an ML model of a dielectric-dependent hybrid + spin-orbit coupling gives a SrZr0.25Ti0.75O3/Ba0.5Sr0.5Zr0.25Ti0.75O3 heterostructure, strained to Ba0.5Sr0.5Hf0.25Sn0.75O3 (001) (remark: this method failed a lab check) a CBM of the second layer relative to the first layer of -0.11 eV.

ML-r2SCAN+rVV10 predicts that amorphous Si84Ca16 oxynitride with 58% N (remark: a learned potential made the glass) has a density (d) of 2.83 g/cm3.

ML-r²SCAN gives dilute-limit Cu incorporation in ω-titanium a solution energy referenced to the solute's elemental chemical potential of 0.43 eV.

ML-r²SCAN predicts that the (0001) surface of KBi2SbO6 (space group R3) has a valence band maximum below the vacuum level of 4.12 eV.